Output of a DFT surrogate for materials that may not exist

monoclinic Ti(PO$_4$)(OH) [No. 15] / ML-HSE06 / ion-clamped dielectric constant 3.50
monoclinic BaMgP$_2$O$_7$ [No. 14] / ML-r2SCAN and HSE06 / ion-clamped dielectric constant 2.55
rhombohedral CuHSbO$_4$ [No. 148] / ML-HSE06 / ion-clamped dielectric constant 3.43
monoclinic Ba$_2$Ge$_3$TiO$_{10}$ [No. 4] / ML-r2SCAN / r2SCAN electronic dielectric constant 3.36
Na2ZnGeO4 [Pc] / ML-r2SCAN / ion-clamped dielectric constant 2.85
SrBi2Te4 [R-3m] / ML-HSE06 / ion-clamped dielectric constant 13.4
Tl3NbSe2S2 [Fmm2] / ML-r2SCAN and r2SCAN+rVV10 / ion-clamped dielectric constant 7.28
monoclinic CsSbO$_3$ [No. 15] / ML-r2SCAN / ion-clamped dielectric constant 2.89
orthorhombic SrAgYSe$_2$O [No. 63] / ML-r2SCAN / ion-clamped dielectric constant 6.20
cubic CdSc$_2$Te$_4$ [No. 227] / ML-r2SCAN / ion-clamped dielectric constant 9.8
AgAsSe2 [Cc] / ML-r2SCAN / ion-clamped dielectric constant 12.4
triclinic LaMoO$_4$ [No. 2] / ML-HSE06, on the structure from r2SCANh / ε$_∞$ (HSE06) 4.61
orthorhombic SrDyCuTe$_3$ [No. 63] / ML-r2SCAN and r2SCAN+rVV10 / ion-clamped dielectric constant 8.3
alpha-LiMgN [No. 216] / ML-HSE06 / ion-clamped dielectric constant 4.45
monoclinic Cs$_2$CeHg$_2$S$_5$ [No. 13] / ML-HSEsol / ion-clamped dielectric constant 5.12
Al2BiP [I-42d] / ML-r2SCAN / r2SCAN electronic dielectric constant 10.5
orthorhombic LaBiSnS$_5$ [No. 62] / ML-r2SCAN and r2SCAN+rVV10 / ion-clamped dielectric constant 8.9
orthorhombic Sr$_3$Ga$_2$O$_6$ [No. 26] / ML-r2SCAN / ion-clamped dielectric constant 3.42
triclinic La$_8$Sc$_3$AlO$_{16}$ [No. 2] / ML-HSE06 / ion-clamped dielectric constant 5.57
BaSe [Cmcm] / ML-r2SCAN and HSE06 / ion-clamped dielectric constant 4.94
orthorhombic TmP$_3$O$_9$ [No. 20] / ML-r2SCAN / ion-clamped dielectric constant 2.58
Ba3Na5Sr2In5Te10 [Cc] / ML-r2SCAN and r2SCAN+rVV10 / ion-clamped dielectric constant 7.79
AgAcGeSe4 [C2] / ML-HSE06 / ion-clamped dielectric constant 6.91
Na2Ti6O13 [C2/m] / ML-r2SCAN / r2SCAN electronic dielectric constant 4.70